Estimated by a model fitted to DFT

crystal; theory; remark; result
Pm-3m YB6(111)/Pmmn Ag3Sn(100) junction; estimated r2SCAN+rVV10; -; work of interfacial separation 1.36 J/m^2
fluorite-type CaF2(110)–Cu(111) interface; estimated r2SCAN+rVV10; this method failed a lab check: a work of adhesion's change between two substrates; work of separation (WoS) 0.52 J/m^2
P4/mmm FePt(101)/Fm-3m K2S(111) junction; estimated r2SCAN+rVV10; this method failed a lab check: work of separation; work of interfacial separation 0.45 J/m^2
P63/mcm Zr5Si3(10-10)/P-4m2 AlInP2(112) [zincblende (110)] junction; estimated r2SCAN+rVV10; this method failed a lab check: work of separation; work of interfacial separation 2.54 J/m^2
Cmcm HfGe2(010) on Pm-3m Ti3AlN(110); estimated r2SCAN+rVV10; -; work of interfacial separation 3.81 J/m^2
C2/m Ni3Sn4(20-1)/Cmcm LaRh(001) junction; estimated r2SCAN+rVV10; -; work of interfacial separation 2.45 J/m^2
F-43m ZnS(110) on Cmc21 Rb2S3(100); estimated r2SCAN+rVV10; -; work of interfacial separation 0.59 J/m^2
C2/m NbTe2(10-1)/I4/mcm Ir3Si(001) junction; estimated r2SCAN+rVV10; -; work of interfacial separation 1.98 J/m^2